Calculated results with some random noise added

Calculations on a complex of substitutional zinc on the silicon sublattice and a nickel atom at an interstitial site in silicon with approximate HSE06 (remark: at or just beyond a band edge in HSE06) yield a -1/-2 level, VBM-referenced of 1.06 eV.